Predictions of a model fitted to DFT for real and hypothetical materials.

When W3ReSe2S6 in P-6m2 is calculated with ML-r2SCAN+rVV10, the bulk over shear modulus is 1.39.

When Y6Si2GaSe3 in C2/m is calculated with ML-r2SCAN+rVV10, the bulk over shear modulus is 1.70.

When Hf6Ga6AgPd3Pt3 in P3m1 is calculated with ML-r2SCAN meta-GGA, the bulk over shear modulus is 2.38.

When Ba3Nb2HfO9 in P-3m1 is calculated with ML-r2SCAN+U, the bulk over shear modulus is 1.79.

When Ca2Sn3Mo2PdRh16 in P3m1 is calculated with ML-r2SCAN meta-GGA, the bulk over shear modulus is 2.37.

We ran ML-r2SCAN+U on Ti2CuO5 in Cmcm and found that its bulk over shear modulus is 2.82.

When Y3Ga2Rh6O16 in P-3m1 is calculated with ML-r2SCAN meta-GGA, the bulk over shear modulus is 2.94.

When La2In3 in Cmcm is calculated with ML-r2SCAN meta-GGA, the bulk over shear modulus is 1.67.

When Ba10H2Pb3O14 in P-3m1 is calculated with ML-r2SCAN meta-GGA, the bulk over shear modulus is 2.04.

We ran ML-r2SCAN meta-GGA on Sc5CoSb4 in P4/mmm and found that its bulk over shear modulus is 1.86.

We ran ML-r2SCAN meta-GGA on Cr12Sn2N9O4 in R3m and found that its bulk over shear modulus is 1.78.

We ran ML-r2SCAN+rVV10 on EuCl2 in P-3m1 and found that its bulk over shear modulus is 2.24.

We ran ML-r2SCAN meta-GGA on Sr2Ir2Ga in Immm and found that its bulk over shear modulus is 2.30.

When Mn2Hf5 in I4/mmm is calculated with ML-r2SCAN meta-GGA, the bulk over shear modulus is 1.73.

We ran ML-r2SCAN+rVV10 on K3DyP2S8 in C2/c and found that its bulk over shear modulus is 2.01.

When BaAg2SiSe3Te in P1 is calculated with ML-r2SCAN+rVV10, the bulk over shear modulus is 2.50.

We ran ML-r2SCAN+rVV10 on Rb2MoO2Se2 in P2_1/c and found that its bulk over shear modulus is 2.25.

We ran ML-r2SCAN meta-GGA on TiMgPt4Al2 in R-3m and found that its bulk over shear modulus is 4.70.

When BeFeCo2Pt2 in P4/mmm is calculated with ML-r2SCAN meta-GGA, the bulk over shear modulus is 2.25.

We ran ML-r2SCAN meta-GGA on AlCu13NiRhAu2 in F-43m and found that its bulk over shear modulus is 3.00.

We ran ML-r2SCAN+rVV10 on RbKNa2Se2 in P4mm and found that its bulk over shear modulus is 1.88.

When Zn2TaN3 in C2/m is calculated with ML-r2SCAN meta-GGA, the bulk over shear modulus is 2.50.

We ran ML-r2SCAN+rVV10 on Nb2HgAsPt2Se3 in P2_1/m and found that its bulk over shear modulus is 2.60.

When PrCoSb in P63mc is calculated with ML-r2SCAN meta-GGA, the bulk over shear modulus is 1.94.